Estimates for ideal, clean interfaces

Crystal & Method & Remark & Ideal work of separation [J m⁻²] \\
\hline
Cd (0001)/C-terminated WC (0001) & surrogate r2SCAN+rVV10 & this method has passed no lab check, and failed one on pairs that react & 2.03 \\
Pm-3m HfRu(110) on Fm-3m Ir(110) & surrogate r2SCAN+rVV10 & - & 5.68 \\
Im-3m Li(111) on P4/nmm LaOBr(001) & surrogate r2SCAN+rVV10 & this method failed a lab check: work of separation & 0.35 \\
YCu₅ (0001) on top of Zr₃AlN (010) & surrogate r2SCAN+rVV10 & - & 3.55 \\